Properties predicted by machine learning for real and hypothetical materials (not calculations):

[ML-r2SCAN] Ir-B-Si glass (26 at.% B and 9 at.% Si, balance Ir) (remark: a learned potential made the glass; the modulus is about 15% above a fully relaxed glass's): Young's modulus = 173 GPa
[ML-r2SCAN+rVV10] Ge-Se-Ga glass (39 at.% Se and 20 at.% Ga, balance Ge) (remark: a learned potential made the glass): Young's modulus = 48.8 GPa